ML-r2SCAN+rVV10 gives a (110)-oriented Br10O4Pb9 surface [P4/n] (from the bulk band edges) an ionization energy of 6.73 eV.

ML-HSE06 gives a (11-1)-oriented BaO28P8Sr7 surface [C2/m] (from the bulk band edges) an ionization energy of 6.76 eV.

ML-HSE06 predicts that a (010)-oriented O5SSb surface [P-1] (from the bulk band edges) has an ionization energy of 8.35 eV.

ML-r2SCAN+rVV10 gives a (101)-oriented SSr3Te2 surface [I4/mmm] (from the bulk band edges) an ionization energy of 4.63 eV.

ML-r2SCAN predicts that a (001)-oriented orthorhombic AlO3Y surface (from the bulk band edges) has an ionization energy of 6.74 eV.

ML-HSE06 gives a (10-14)-oriented ScTe2Tl surface [R-3m] (from the bulk band edges) an ionization energy of 4.01 eV.

ML-HSE06 gives a (100)-oriented MgS surface [P-43m] (from the bulk band edges) an ionization energy of 6.70 eV.

ML-HSE06 predicts that a (101)-oriented NbO4Y surface [I41/a] (from the bulk band edges) has an ionization energy of 6.60 eV.

ML-HSE06 gives a (100)-oriented FeH9Li2RaY surface [F-43m] (from the bulk band edges) an ionization energy of 4.71 eV.

ML-r2SCAN gives a (101)-oriented Ho2SrTe4 surface [Pnma] (from the bulk band edges) (remark: 4f levels left out) an ionization energy of 5.51 eV.

ML-HSE06 gives a (110)-oriented O8Si3Zn2 surface [P4332] (from the bulk band edges) an ionization energy of 9.08 eV.

ML-r2SCAN gives a (010)-oriented Ca2GeSe4 surface [Pnma] (from the bulk band edges) an ionization energy of 5.76 eV.

ML-HSE06 predicts that a (010)-oriented CoGe2MgO6 surface [C2/c] (from the bulk band edges) has an ionization energy of 7.04 eV.

ML-HSE06 predicts that a (11-1)-oriented Ca3Ge2Li4N6 surface [C2/m] (from the bulk band edges) has an ionization energy of 3.82 eV.

ML-r2SCAN predicts that the (0001) surface of SrTiO3 [P32] (from the bulk band edges) has an ionization energy of 4.51 eV.

ML-r2SCAN predicts that a (100)-oriented Nb3O9Sc surface [C2/c] (from the bulk band edges) has an ionization energy of 8.35 eV.

ML-HSE06 predicts that the (101) surface of Sr3Ga2P4 [C2/c] (from the bulk band edges) has an ionization energy of 3.84 eV.

ML-r2SCAN gives a (011)-oriented H2LiN surface [Fddd] (from the bulk band edges) an ionization energy of 4.71 eV.

ML-r2SCAN gives a (001)-oriented GaK3S3 surface [P21/c] (from the bulk band edges) an ionization energy of 4.41 eV.

ML-r2SCAN gives a (101)-oriented Al2N3Sc surface [Immm] (from the bulk band edges) an ionization energy of 3.98 eV.

ML-HSE06 gives the (102) surface of Na5Al3F14 [Pc] (from the bulk band edges) an ionization energy of 10.19 eV.

ML-HSE06 gives a (001)-oriented Mg3NP surface [Pnma] (from the bulk band edges) an ionization energy of 3.72 eV.

ML-HSE06 gives a (100)-oriented O6WZnZr surface [Pnma] (from the bulk band edges) an ionization energy of 8.34 eV.

ML-HSE06 predicts that a (0001)-oriented Mo3O12Sc2 surface [R-3] (from the bulk band edges) has an ionization energy of 9.89 eV.